These calculated values have been blurred a little, so none is exact.

We consider interstitial O (Oᵢ) in monoclinic zirconium oxide, for which the approximate PBE0 metastable transition level above valence band (0/-1) is about 3.45 eV.
Note that the approximate HSE binding energy (positive if they attract) (Fermi level at mid-gap) for Ca on Al's site next to interstitial H in wurtzite AlN (P63mc) is about 1.5 eV.
With the approximate HSE functional, the binding energy (positive if they attract) (between neutral defects) for the F–Fe complex (Fᵢ–Fe_Ga) in wurtzite gallium(III) nitride (remark: Fe_Ga–F_i can rearrange into a lower defect; F_i can rearrange into a lower defect) works out to about 0.64 eV.
With the approximate HSE functional, the energy relative to the main interface site (in place of Si, in the interior of Si0.25Ge0.75) for the Ge/Si₀.₂₅Ge₀.₇₅(001) heterojunction with an interfacial Ge or Si atom replaced by In (1.59×10¹⁴ per cm²) (remark: the alloy is an ordered stand-in) works out to about 0.1 eV.
Method: approximate HSE; property: migration barrier (in all three dimensions); structure: vacancy-assisted diffusion of substitutional Sc on Sn sites in rutile stannic oxide (P4₂/mnm, q = -5) (remark: r2SCAN's barrier changed by -0.33 eV from the smaller supercell to the larger, so it may not be converged in the cell's size; The guest and the vacancy have formal charges of one sign, so they may repel, and be kept together only by the definition); value: about 2.6 eV.
In the case of Cu as an interstitial at the interface of Al0.5Ga0.5As on GaAs(001) (1.56×10¹⁴ per cm²), the segregation energy (from the interior of Al0.5Ga0.5As) from approximate HSE is 0.02 eV.
Approximate r²SCAN puts the migration barrier (in all three dimensions) for diffusion of interstitial N in fcc aluminium (Fm3̄m) at 0.84 eV.
Turning to the Hf–Cl complex (Hf_Al–Cl_O) in α-aluminium oxide (R3̄c), the approximate PBE0 transition level above valence band (+2/+1) amounts to 6.4 eV.
Estimated free energy of segregation to grain boundaries for the W(Tl) alloy at 900 K (approximate r²SCAN): -1.88 eV.
The table lists the approximate r2SCAN (VASP, relaxed) segregation energy from the bulk for Ga for Si in plane 1 (site 2, with 1 Ti, 3 Ge and 1 Si as neighbours) at a contact of amorphous Ti0.33(Si,Ge)0.67 on Si0.5Ge0.5, sample 3 as -0.48 eV.
Q: What is the approximate r2SCAN (VASP, unrelaxed, k points: 4) segregation energy from the bulk for P for Si in plane 4 (site 1, with 4 Si as neighbours) at a contact of amorphous Ti0.33Si0.67 on Si, sample 1? A: -0.46 eV.
According to approximate r²SCAN, the segregation energy per defect for a Σ19(116) grain boundary in Cu with C in hole 1 and C in hole 3 and C for its roomy atom, in a 2-fold cell equals about -0.60 eV.
Approximate HSE puts the binding energy (positive if they attract) (Be_B(-1) + Mg_B(-1) → Be_B–Mg_B(-2)) for Be on B's site next to Mg on B's site in h-BN (P63/mmc) (remark: Be_B–Mg_B(-2) has rearranged away from the named sites) at about 0.11 eV.
Approximate HSE puts the binding energy (positive if they attract) (between neutral defects) for the Hf–Fe complex (Hf_Ga–Fe_Ga) in β-gallia at about 0.73 eV.
